1. Y₃Mg₇CuAg (space group Cm): ML-r²SCAN maximum ρλ over the transport axes 25.7 ×10⁻¹⁶ Ω m²
2. RhSi (space group Pnma): ML-r²SCAN maximum ρλ over the transport axes 67 ×10⁻¹⁶ Ω m²
3. Ba₄WO (space group P2/m): ML-r2SCAN+rVV10 maximum ρλ over the transport axes 94 ×10⁻¹⁶ Ω m²
4. MgPd₃In₂ (space group P6₃/mmc): ML-r²SCAN maximum ρλ over the transport axes 14.9 ×10⁻¹⁶ Ω m²
5. V₁₂Zn₃Al (space group Pmmm): ML-r²SCAN maximum ρλ over the transport axes 26.6 ×10⁻¹⁶ Ω m²
6. Y₃Si₅Ag₃W₄C₃ (space group R3m): ML-r²SCAN maximum ρλ over the transport axes 71 ×10⁻¹⁶ Ω m²
7. Ti₈CoBi₂ (space group C2/m): ML-r²SCAN maximum ρλ over the transport axes 56 ×10⁻¹⁶ Ω m²
8. Sr₈LaTh₈Mg₄In (space group Cm): ML-r²SCAN maximum ρλ over the transport axes 69 ×10⁻¹⁶ Ω m²
9. Ca₈CuZn₂ (space group C2/m): ML-r²SCAN maximum ρλ over the transport axes 27.5 ×10⁻¹⁶ Ω m²
10. ScTa₃Zn₈SiPd (space group P3m1): ML-r²SCAN maximum ρλ over the transport axes 31.3 ×10⁻¹⁶ Ω m²
11. Sc₂RhSnSi (space group P4mm): ML-r²SCAN maximum ρλ over the transport axes 26.9 ×10⁻¹⁶ Ω m²
12. Ti₁₆Ni₈PdPt₇ (space group Amm2): ML-r²SCAN maximum ρλ over the transport axes 33.0 ×10⁻¹⁶ Ω m²
13. MnPd2Zn (space group P4/mmm): ML-r²SCAN maximum ρλ over the transport axes 26.8 ×10⁻¹⁶ Ω m²
14. Mg₁₇Ga₄Cu₂ (space group P4/mmm): ML-r²SCAN maximum ρλ over the transport axes 14.7 ×10⁻¹⁶ Ω m²
15. Hf₂Rh₃Al₃ (space group Pmmm): ML-r²SCAN maximum ρλ over the transport axes 22.7 ×10⁻¹⁶ Ω m²
16. PdCuAg₂ (space group P4/mmm): ML-r²SCAN maximum ρλ over the transport axes 11.3 ×10⁻¹⁶ Ω m²